Approximate values: calculated results with some random noise added.

Applied to N migration by the vacancy mechanism in SiC (P63mc, 4H, on C's site, paired with a vacancy of C, charge +2, unpaired electrons: 1), approximate HSE06 gives the max. E_TS over solute jumps as about 4.17 eV.
As for the P_{C}–Mg_{C} center in cubic diamond (carbon), the donor ionization energy (+1/0) with approximate HSE06 comes out at about 3.3 eV.
When GaSe monolayer contacted by Sn(100) is treated with approximate r2SCAN+rVV10, the energy per unit area to separate the interface into unrelaxed slabs is about 0.2 J/m².
The approximate HSE06 energy barrier for three-dimensional migration for Ag interstitial migration in rhombohedral yttrium oxyfluoride (q=+1) is about 2.96 eV.
If you need the electron barrier height for a P3̄m1 Co₂AlSi₂(011̄1)/Ima2 Ba₂In₂O₅(100) Schottky contact (remark: this method failed a lab check: a barrier's change between two metals on one substrate), approximate r2SCAN+rVV10 with HSE06 band edges gives about 0.80 eV.
